{"formula": "yttrium vanadate (YVO4)", "sg": "C2/c", "case": "point defect Vac_V", "xc": "ML-r2SCAN with HSE06 band edges", "remark": "further charges may be stable", "E(-1/0) - E_VBM [eV]": 2.53}
{"formula": "Lu3Ti2AlO10", "sg": "P4/n", "case": "vanadium atom occupying a Ti lattice site", "xc": "ML-r2SCAN with HSE06 band edges", "remark": "further charges may be stable", "E(-1/0) - E_VBM [eV]": 3.55}
{"formula": "sinnerite (Cu6As4S9)", "case": "point defect N_S", "xc": "ML-r2SCAN with HSE06 band edges", "remark": "further charges may be stable", "E(-1/0) - E_VBM [eV]": 0.00}
{"formula": "ZnZrNb2O8", "sg": "P2", "case": "point defect Pd_Zn", "xc": "ML-DD-RSH-CAM", "remark": "further charges may be stable", "E(-1/0) - E_VBM [eV]": 5.00}
{"formula": "FrHPO3F", "sg": "P-1", "case": "point defect V_F", "xc": "ML-DD-RSH-CAM", "remark": "further charges may be stable", "E(-1/0) - E_VBM [eV]": 7.28}
{"formula": "AsAgPdSe3", "sg": "P212121", "case": "point defect Pd_Ag", "xc": "ML-HSE06", "remark": "further charges may be stable", "E(-1/0) - E_VBM [eV]": 0.78}
{"formula": "AlAs4P8", "sg": "C2/m", "case": "point defect Ge_P", "xc": "ML-r2SCAN with HSE06 band edges", "remark": "further charges may be stable", "E(-1/0) - E_VBM [eV]": 0.10}
{"formula": "Sr2CaMoO6", "sg": "P21/c", "case": "point defect Li_Ca", "xc": "ML-r2SCAN with HSE06 band edges", "remark": "further charges may be stable", "E(-1/0) - E_VBM [eV]": 1.16}
{"formula": "dysprosium(III) iodate (Dy(IO3)3)", "sg": "P21/c", "case": "point defect Ca_Dy", "xc": "ML-DD-RSH-CAM", "remark": "further charges may be stable; 4f levels left out", "E(-1/0) - E_VBM [eV]": 1.58}
{"formula": "ScInSe2", "sg": "R3m", "case": "point defect H_i", "xc": "ML-HSE06", "remark": "further charges may be stable", "E(-1/0) - E_VBM [eV]": 0.01}
{"formula": "CaAl2As2", "sg": "P63/mmc", "case": "Mg on Al's site", "xc": "ML-HSE06", "remark": "further charges may be stable", "E(-1/0) - E_VBM [eV]": 0.01}
{"formula": "Zn2Co3IrS8", "sg": "R-3m", "case": "point defect Zn_Co", "xc": "ML-r2SCAN+rVV10 with HSE06 band edges", "remark": "further charges may be stable", "E(-1/0) - E_VBM [eV]": 0.33}
{"formula": "ordered Sn0.125Ge0.875Te", "sg": "R3m", "case": "point defect V_Ge", "xc": "ML-HSE06", "remark": "further charges may be stable", "E(-1/0) - E_VBM [eV]": 0.00}
{"formula": "Sr2MgBiSb", "sg": "Cmc21", "case": "O on Sb's site", "xc": "ML-HSE06", "remark": "further charges may be stable", "E(-1/0) - E_VBM [eV]": 1.12}
{"formula": "BaCu2O2", "sg": "I41/amd", "case": "point defect H_i", "xc": "ML-r2SCAN with HSE06 band edges", "remark": "further charges may be stable", "E(-1/0) - E_VBM [eV]": 1.98}
{"formula": "ordered Ga0.5Al0.5Sb", "sg": "P-4m2", "case": "point defect Zn_Ga", "xc": "ML-r2SCAN+rVV10 with HSE06 band edges", "remark": "further charges may be stable", "E(-1/0) - E_VBM [eV]": 0.00}
{"formula": "iron ditelluride (FeTe2)", "sg": "Pnnm", "case": "point defect Sn_Te", "xc": "ML-r2SCAN with HSE06 band edges", "remark": "further charges may be stable", "E(-1/0) - E_VBM [eV]": 0.27}
{"formula": "zinc diarsenide (ZnAs2)", "sg": "P43212", "case": "point defect Te_As", "xc": "ML-HSE06", "remark": "further charges may be stable", "E(-1/0) - E_VBM [eV]": 1.53}
{"formula": "TmYO2Cl2", "sg": "P3m1", "case": "point defect Y_Cl", "xc": "ML-r2SCAN with HSE06 band edges", "remark": "further charges may be stable; 4f levels left out", "E(-1/0) - E_VBM [eV]": 5.14}
{"formula": "ZnSe", "sg": "P63mc", "case": "Se vacancy", "xc": "ML-DD-RSH-CAM", "remark": "further charges may be stable", "E(-1/0) - E_VBM [eV]": 2.86}
{"formula": "Al4CS4", "sg": "Cmc21", "case": "point defect V_S", "xc": "ML-r2SCAN with HSE06 band edges", "remark": "further charges may be stable", "E(-1/0) - E_VBM [eV]": 3.22}
{"formula": "CaSi(BO3)2", "sg": "R-3", "case": "La on Ca's site", "xc": "ML-r2SCAN with HSE06 band edges", "remark": "further charges may be stable", "E(-1/0) - E_VBM [eV]": 6.82}
{"formula": "La7NdTe2O10", "sg": "Pn-3", "case": "F on O's site", "xc": "ML-r2SCAN", "remark": "further charges may be stable; 4f levels left out", "E(-1/0) - E_VBM [eV]": 2.89}
{"formula": "magnesium carbonate (MgCO3)", "sg": "R-3c", "case": "point defect Fe_Mg", "xc": "ML-r2SCAN with HSE06 band edges", "remark": "further charges may be stable", "E(-1/0) - E_VBM [eV]": 6.03}